Q: What does ML-r2SCAN give for NaTa7Sn2C6 (P-3m1)?
A: The interband ε2 (5 eV) is 9.8.

Q: What does ML-r2SCAN give for Zn₂AuMg₆ (P3̄)?
A: The interband ε2 (5 eV) is 1.44.

Q: What does ML-r2SCAN give for IrMg₂Ca₃ (C2/c)?
A: The interband ε2 (5 eV) is 3.11.

Q: What does ML-r2SCAN give for Au₄P (Pm3̄m)?
A: The interband ε2 (5 eV) is 6.58.

Task: estimate the ML-r2SCAN result for Bi₃Mg₄ (I4̄3d).
Answer: interband ε2 (5 eV) 5.42

Task: estimate the ML-r2SCAN result for PtScP (P4/nmm).
Answer: interband ε2 (5 eV) 8.8

Q: What does ML-r2SCAN give for Sr3Ag6In5 (Immm)?
A: The interband ε2 (5 eV) is 3.79.

Task: estimate the ML-r2SCAN result for NbZr₃C₂ (P6₃/mmc).
Answer: interband ε2 (5 eV) 9.6

Task: estimate the ML-r2SCAN result for Li5V12O30 (P2/m).
Answer: interband ε2 (5 eV) 5.14

Q: What does ML-r2SCAN give for GaTi₄CuN₂ (P6̄m2)?
A: The interband ε2 (5 eV) is 9.9.

Q: What does ML-r2SCAN+rVV10 give for InSn24Sb10As2 (I4/mmm)?
A: The interband ε2 (5 eV) is 3.26.

Task: estimate the ML-r2SCAN result for SnSc2Ni9 (P4/mmm).
Answer: interband ε2 (5 eV) 8.5